These calculated values have been blurred a little, so none is exact

According to approximate HSE06, the As-on-Si substitution and the C monovacancy side by side in 4H-SiC (P63mc) has a pair binding energy (As_Si(+1) + v_C(-1) → As_Si–v_C(0)) of 1.67 eV.

At the approximate HSE06 level, a nearest-neighbor pair of a vacant oxygen site and fluorine at an oxygen site in HfZrO4 (Pc) (an ordered alloy) shows a binding energy for all-neutral constituents of 0.1 eV.